Surrogate-model predictions

At the estimated r2SCAN+rVV10 level, HfS2(0001) on an AlPO4(0001) substrate shows an interface separation energy of 0.2 J m-2. At the estimated r2SCAN+rVV10 level, WC(11-20) on a Nb3Au(100) substrate shows an interface separation energy of 5.44 J m-2. According to estimated r2SCAN+rVV10, V(100) on a BiTi8O7(010) substrate has an interface separation energy of 3.13 J m-2. At the estimated r2SCAN+rVV10 level, Ti2GaN(10-11) on a TbMg(111) substrate shows an interface separation energy of 2.39 J m-2. According to estimated r2SCAN+rVV10, Nb(110) on fluorite-type CdF2(110) (remark: this method failed a lab check: a work of adhesion's change between two substrates) has a work of interfacial separation per unit area of 2.52 J m-2. At the estimated r2SCAN+rVV10 level, Ni3Se2(01-12) on a MnPd(001) substrate shows an interface separation energy of 2.72 J m-2. At the estimated r2SCAN+rVV10 level, R-3m PtCoO2(0001) on I4/mcm W5Si3(110) shows an interface separation energy of 6.56 J m-2. At the estimated r2SCAN+rVV10 level, cubic GeTe(100) on a Sr2ZnN2(001) substrate shows an interface separation energy of 0.61 J m-2.